Estimates, from a fitted model

# ML-estimated thermal conductivity [W m⁻¹ K⁻¹]; ML-estimated linear coefficient of thermal expansion [10⁻⁶ K⁻¹]; ML-estimated highest optical phonon frequency [cm⁻¹]
CrCsTe$_4$ 1.3 24.1 249
Cd0.9Be0.1S 4.0 5.1 459
Al$_{0.9}$Ga$_{0.1}$P 25 3.9 461
Ni$_4$CeSb$_{12}$ 7.2 12.8 232
ordered Mg$_{0.5}$Cd$_{0.5}$Te 2.5 4.6 253
In2SnSe4 0.68 15.6 206
Er$_2$Se$_5$O$_{18}$ 2.2 14.9 1006
SiAg2As2 3.3 16.4 379
Hg$_{10}$Ga$_2$ZnMg$_2$Te$_{16}$ 0.62 7.4 263
Rb6MnO4 1.1 25.0 399
TiTm$_4$SrSi$_2$O$_{13}$ 1.9 6.7 977
CaNa4CrO6 2.5 22.1 781
Sc$_4$Ge$_3$ 2.7 12.2 305
AuNdOSe 1.7 13.1 440
Nb$_3$Te$_6$P 2.0 10.8 339
Na$_2$K$_4$TeS$_6$ (P2$_1$/c, monoclinic) 0.67 30.7 396
Ni$_{0.255}$Pd$_{0.595}$V$_2$Se$_4$ 2.0 12.8 319
Dy$_2$K$_4$O$_{15}$Te$_2$Ti$_2$ 1.8 11.6 808
Cu3NbS3.37Se0.63 2.8 11.3 435
Pb$_2$KF$_5$ 0.9 29.6 370
Y0.8Sc0.2N 7.3 9.1 485
Au$_5$Pt 170 13.0 154
Ni$_{0.03}$Zn$_{0.97}$O (F$\bar{4}$3m, cubic) 22 4.5 547
Dy$_4$Si$_3$Te$_3$S$_6$Se$_{12}$ 1.0 13.6 517
GaNaS$_2$ 3.5 16.4 386
FeYS 3.4 12.1 339
Fe$_5$Yb$_3$O$_{12}$ 5.2 7.7 705
KSrP 1.8 22.0 205
Fe0.43Co0.57Ga 21 13.5 291
CuCo$_{0.14}$Sn$_{1.86}$S$_4$ (Fd$\bar{3}$m, cubic) 1.3 11.9 348
Te$_{0.31}$Sm$_{0.69}$O$_{1.925}$ 2.8 7.6 734
Cu$_3$NiGe$_4$O$_{12}$ 5.1 8.1 837